Learned estimates of DFT results for real and hypothetical materials.

| Compound | Theory | Remark | Electron barrier [eV] |
|---|---|---|---|
| Ir(110) contact on MgF₂(100) | ML-r²SCAN+rVV10 with HSE06 band edges | this method failed a lab check | 3.27 |
| LaPt₂(110) contact on ZrCl₂(0001) | ML-r²SCAN+rVV10 with HSE06 band edges | this method failed a lab check | 0.46 |
| Cmcm ScSi(001) on Pnma Sr2Si(100) | ML-r²SCAN+rVV10 with HSE06 band edges | this method failed a lab check | 0.27 |
| Hf₃Te₂(001) contact on ZnO(0001)A | ML-r²SCAN+rVV10 with HSE06 band edges | this method failed a lab check | 0.00 |